Estimates from a network trained on simulations for known or invented materials (not first-principles results).

Ho5In3 in P63/mcm
functional: ML-r2SCAN
average linear thermal expansivity at T = 300 K: 12.0 10⁻⁶/K

MnNiP₂ in P6₃/mmc, #194
functional: ML-r2SCAN
average linear thermal expansivity at T = 300 K: 11.8 10⁻⁶/K

Lu5Nb4O14 in Pbca
functional: ML-r2SCAN, quasi-harmonic to first order
r²SCAN orientation-averaged coefficient of linear thermal expansion at 300 K: 5.6 10⁻⁶/K

iron(III) oxyfluoride in Pnma, #62
functional: ML-r2SCAN+U
average linear thermal expansivity at T = 300 K: 11.1 10⁻⁶/K

Mg₅Pd₁₀Sn₁₆ in F4̄3m, #216
functional: ML-r2SCAN, quasi-harmonic to first order
r²SCAN orientation-averaged coefficient of linear thermal expansion at 300 K: 14.2 10⁻⁶/K

DyTiO₃ in Pnma, #62
functional: ML-r2SCAN+U
average linear thermal expansivity at T = 300 K: 8.3 10⁻⁶/K

CdIn₂SnO₆ in R3, #146
functional: ML-r2SCAN, quasi-harmonic to first order
r²SCAN orientation-averaged coefficient of linear thermal expansion at 300 K: 6.7 10⁻⁶/K

LiMg₂Tl₂Cd₂AgSe₈ in P2₁, #4
functional: ML-r2SCAN+rVV10, quasi-harmonic to first order
r²SCAN orientation-averaged coefficient of linear thermal expansion at 300 K: 5.1 10⁻⁶/K